Machine-learning estimates, not calculations

Within estimated HSE06, Mg on Hf's site next to interstitial F in polar orthorhombic HfO2 is found to have a binding energy (Fermi level at the conduction band's bottom) of 0.05 eV. The first-neighbour pair formed by the Si-on-Sn substitution and Ta substituting for Sn in tetragonal rutile SnO2 was studied in ML-estimated HSE06, where its charge-neutral pair binding energy equals 0.21 eV. Within ML-estimated HSE06, an empty Si lattice site directly beside substitutional Sn on the Ge site in zinc-blende SiGe [F-43m] (an ordered alloy) is found to have a binding energy of the neutral pair of 0.78 eV. Interstitial K adjacent to one N atom in place of a host P atom in ZB InP was studied in ML-estimated HSE06, where its complex binding energy with E_F at mid-gap equals 0.05 eV. Within ML-predicted HSE06, the Ti_Ce-Fe_i pair in ceria (CeO2) is found to have a neutral complex dissociation energy of 1.06 eV. The Ag_Si-In_C complex in 4H-SiC was studied in ML-predicted HSE06, where its energy lowering upon pairing, Ag_Si(0) + In_C(0) → Ag_Si–In_C(0) equals 2.47 eV. Within surrogate HSE06, interstitial C and substitutional Sn on the Ga site on neighbouring sites in β-Ga2O3 is found to have a binding energy when E_F lies at mid-gap of -0.76 eV. A complex of a single Cu atom replacing La and one Cr atom in an interstitial position at nearest-neighbour separation in rhombohedral LaAlO3 was studied in ML-predicted HSE06, where its binding energy for all-neutral constituents equals 6.28 eV. A H_i interstitial beside a Be_i interstitial in α-Al2O3 [R-3c] was studied in estimated HSE06, where its fixed-charge binding energy (q = -1) equals 0.58 eV. The Ca_Al substitutional defect adjacent to Li occupying one Al site in B3 AlAs was studied in ML-predicted HSE06, where its binding energy (positive if they attract) (between neutral defects) equals 0.61 eV. Within ML-estimated HSE06, Fe on the Zn sublattice and a single Li interstitial side by side in zinc-blende ZnTe is found to have a complex binding energy, Fe_Zn(0) + Li_i(+1) → Fe_Zn–Li_i(+1) of 0.13 eV. Within ML-HSE06, Mg substituting for Mo next to a P_Mo substitution in 2H-MoS2 [P63/mmc] is found to have a binding energy (positive if they attract) (Fermi level at the conduction band's bottom) of -0.59 eV. Within ML-estimated HSE06, a complex of hafnium at a beryllium site and scandium substituting for beryllium in wurtzite BeO is found to have a binding energy with pair and constituents neutral of 1.95 eV. Sn on B's site next to interstitial N in h-BN [P63/mmc] was studied in estimated HSE06, where its charge-conserving binding energy for Sn_B(+1) + N_i(0) → Sn_B–N_i(+1) equals 0.62 eV. A complex of Ti on the Ga sublattice and one Si atom in place of a host Ga atom at nearest-neighbour separation in zinc-blende GaAs was studied in surrogate HSE06, where its binding energy for Si_Ga(+1) + Ti_Ga(+1) → Si_Ga–Ti_Ga(+2) equals -0.28 eV. The 1NN complex of one Si atom in place of a host Zr atom with a single Na atom replacing Zr in Hf0.5Zr0.5O2 in hafnia's polar orthorhombic form, with Hf and Zr in alternate (001) planes was studied in ML-HSE06, where its equilibrium binding energy at the conduction band's bottom equals -0.32 eV.